Machine-learning estimates

At the ML-r²SCAN+D4 level, intermetallic Dy3Y (001) (P-421m) shows a vacuum work function of 3.10 eV.
At the ML-DFT (PBEsol) level, the (0001) face of Ti3Mg2B4 (titanium magnesium boride) (P-3m1) shows a vacuum work function of 4.25 eV.
At the ML-r2SCAN meta-GGA level, ordered Ga0.5Al0.5Pd (111) (P4/mmm) shows a vacuum work function of 4.69 eV.
At the ML-r2SCAN meta-GGA level, the (001) face of Cu2AuTe3 (copper gold telluride) (Cmcm) shows a vacuum work function of 5.11 eV.
According to ML-r2SCAN meta-GGA, the (11-20) surface of NbV3C2P2 (P3m1) has a vacuum work function of 3.98 eV.
At the ML-r2SCAN meta-GGA level, the (001) face of ScRuSi (scandium ruthenium silicide) (Pnma) shows a vacuum work function of 3.19 eV.
At the ML-r2SCAN meta-GGA level, Li6Mg2V8ZnCu6 (41-50) (P63/m) shows a vacuum work function of 3.35 eV.
According to ML-RPBE, the (01-18) surface of CdSn2Sb2 (R-3m) has a vacuum work function of 4.08 eV.